ML-r2SCAN gives the (1 1 1) surface of tetragonal Au₃Mg (I4/mmm) a work function of 4.54 eV. ML-r2SCAN gives the (3 1 1) surface of cubic Pd₂Sr (Fd-3m) a work function of 3.13 eV. ML-r2SCAN predicts that the (3 3 1) surface of cubic Al₂AuLi (Fm-3m) has a work function of 3.54 eV. ML-r2SCAN predicts that the (10-10) surface of trigonal SbSn₄ (P-3m1) has a work function of 4.29 eV. ML-r2SCAN predicts that the (1 0 3) surface of tetragonal Cr₃Ta₂ (I4/mmm) has a work function of 4.18 eV. ML-r2SCAN predicts that the (1 1 3) surface of tetragonal PaPt₅Si (P4/mmm) has a work function of 4.63 eV. ML-r2SCAN predicts that the (0001) surface of Sc2TiMoRu4 (R-3m) has a work function of 3.22 eV. ML-PBEsol predicts that the (1 1 -1) surface of monoclinic Al₁₂CeGa₆Pd₃Rh₂Ti₄ (Pm) has a work function of 4.24 eV. ML-r2SCAN predicts that the (2 1 0) surface of tetragonal AlBa₃InZn₂ (P4₂/mnm) has a work function of 2.53 eV. ML-r2SCAN predicts that the (2 0 1) surface of monoclinic MgSbZn (C2/m) has a work function of 3.97 eV. ML-r2SCAN gives the (1 0 0) surface of orthorhombic CuLaPtSr (Amm2) a work function of 2.51 eV. ML-r2SCAN+rVV10 gives the (0 1 0) surface of orthorhombic Sb₄Sc₅Te (Immm) a work function of 3.93 eV. ML-r2SCAN gives the (1 0 0) surface of cubic AgS₂ (Pa-3) a work function of 5.24 eV. ML-r2SCAN predicts that the (1 1 0) surface of tetragonal Ga₂La₄O (I4/mmm) has a work function of 2.23 eV. ML-r2SCAN+rVV10 predicts that the (1 0 -1) surface of monoclinic La₃P₂Se (C2/m) has a work function of 2.78 eV. ML-r2SCAN gives the (0 0 1) surface of tetragonal N₄NbTi₄ (I4/m) a work function of 3.00 eV.